# Learned estimates of DFT results for possibly hypothetical materials

[ML-r²SCAN] Mg-Co-In compound Mg4Co2In5 (P2/m, no. 10): ħω_p = 4.04 eV
[ML-r²SCAN] LaMg2Al2CuRu (P21/m, no. 11): ħω_p = 3.52 eV
[ML-r²SCAN] CaYMgTaGa7 (Amm2, no. 38): ħω_p = 3.52 eV
[ML-r²SCAN] Sr-La-Pd-Ru compound SrLa3Pd6Ru10 (Cmmm, no. 65): Drude plasma frequency calculated with r2SCAN = 3.40 eV
[ML-r²SCAN] TiMnMo2Ir6Rh6 (P4/mmm, no. 123): ħω_p = 4.67 eV
[ML-r2SCAN+rVV10] Ca-Y-Bi compound CaYBi6 (Cmmm, no. 65): ħω_p = 5.59 eV
[ML-r²SCAN] AlCr2Ni5AgPt9 (R3): ħω_p = 2.74 eV
[ML-r²SCAN] Mg-Cu-In compound Mg6CuIn (I4/mmm, no. 139): ħω_p = 7.08 eV